Calculated results with some random noise added

corundum (Al$_{2}$O$_{3}$), (La$_{Al}$ + V$_{O}$) complex by approximate HSE → binding energy E$_{b}$ (positive if bound) for neutral pair from neutral constituents 1.6 eV
hexagonal La$_{2}$O$_{3}$, (Hf$_{La}$ + Zr$_{La}$) complex by approximate HSE (remark: a level of Hf_La(0) may be missing; a level of Zr_La(0) may be missing) → binding energy E$_{b}$ (positive if bound) for neutral pair from neutral constituents 0.34 eV
β-Ga2O3 (C2/m), Li on Ga's site next to Zn on Ga's site by approximate HSE → binding energy E$_{b}$ (positive if bound) for (Li$_{Ga}$–Zn$_{Ga}$)$^{-}$ formed from Li$_{Ga}^{0}$ + Zn$_{Ga}^{-}$ 0.18 eV
monoclinic HfO$_{2}$, (C$_{O}$ + Nb$_{Hf}$) complex by approximate HSE → binding energy E$_{b}$ (positive if bound) for (C$_{O}$–Nb$_{Hf}$)$^{-}$ formed from C$_{O}^{2-}$ + Nb$_{Hf}^{+}$ 1.74 eV
GaN, (Cd$_{Ga}$ + In$_{Ga}$) complex by approximate HSE → binding energy E$_{b}$ (positive if bound) for (Cd$_{Ga}$–In$_{Ga}$)$^{-}$ formed from Cd$_{Ga}^{-}$ + In$_{Ga}^{0}$ 0.4 eV
HfZrO4 (Pc), Al on Hf's site next to W on Hf's site, an ordered alloy by approximate HSE → binding energy E$_{b}$ (positive if bound) for (Al$_{Hf}$–W$_{Hf}$)$^{-}$ formed from Al$_{Hf}^{-}$ + W$_{Hf}^{0}$ 0.09 eV
rhombohedral perovskite AlLaO$_{3}$, V$_{La}$ by approximate HSE → E$_{c}$ − ε(−/2−) 4.99 eV
ZnSe, (H$_{i}$ + H$_{i}$) complex by approximate HSE → E$_{c}$ − ε(2+/0) 2.22 eV
CdTe (F-43m), Ni migration by the interstitial mechanism, zinc-blende, charge 0 by approximate r²SCAN (remark: The lowest form's or the saddle's largest moves, in the smaller cell and then in HSE06, add up to over 0.8 Å, so HSE06's value is less sure) → migration energy (E$_{m}$) for three-dimensional transport 0.55 eV
bixbyite In2O3 (Ia-3), C on O's site next to Si on In's site by approximate HSE (remark: C_O–Si_In(+4) has rearranged away from the named sites; C_O–Si_In(+3) has rearranged away from the named sites) → ε(4+/3+) − E$_{v}$ 2.04 eV
wurtzite AlN (P63mc), Li on Al's site next to O on N's site by approximate HSE → binding energy E$_{b}$ (positive if bound) for (Li$_{Al}$–O$_{N}$)$^{0}$ formed from Li$_{Al}^{-}$ + O$_{N}^{+}$ 1.65 eV
cubic Y$_{2}$O$_{3}$ (#206), (Ge$_{Y}$ + N$_{O}$) complex by approximate HSE (remark: Ge_Y–N_O(+5) may not be converged) → ε(5+/4+) − E$_{v}$ 0.12 eV